compound & space group & case & functional & result \\
\hline
monoclinic U$_{3}$Sr$_{2}$O$_{11}$ & Cm & - & ML-r²SCAN+U & ρ$_{calc}$ 7.38 g/cm³ \\
hexagonal InZnY & P6$_{3}$/mmc & - & ML-DFT (r2SCAN) & longitudinal speed of sound 4.58 km/s \\
LaCu2In & P63/mmc & - & ML-DFT (r2SCAN) & reflectivity (650 nm) 53.1 % \\
TiC & F-43m & - & ML-DFT (r2SCAN) & Debye temperature (Θ$_{D}$) 699 K \\
Ca16Ga2BI8N & F-43m & at 300 K & ML-DFT (r2SCAN) & median group speed of heat-conducting phonon modes 1.83 km/s \\
PrRh9Si2 & Pmm2 & - & ML-DFT (r2SCAN) & lowest free-carrier plasma energy 2.55 eV \\
trigonal Fe$_{2}$Pt$_{3}$Ge & P-3m1 & - & ML-DFT (r2SCAN) & lightness (L*) 79.1 \\
Au2TaMo & F-43m & - & ML-DFT (r2SCAN) & elastic tensor component C$_{44}$ 68.2 GPa \\
orthorhombic Hf$_{2}$SrO$_{5}$ & Cmcm & - & ML-DFT (r2SCAN) & mean longitudinal optical phonon energy 66.6 meV \\
rhombohedral BaSb$_{3}$Fe$_{3}$TiO$_{12}$ & R3 & - & ML-r²SCAN+U & shear wave velocity 2.69 km/s \\
trigonal ordered Mg$_{0.4}$Cd$_{0.6}$V$_{2}$O$_{6}$ & P-31m & - & ML-r²SCAN+U & largest sphere-integrated spin magnetic moment 0.88 Bohr magnetons \\
monoclinic Bi$_{3}$AgLa$_{3}$ & C2/m & - & ML-DFT (r2SCAN) & resistivity–mean free path product along the worst axis 96 ×10⁻¹⁶ Ω m² \\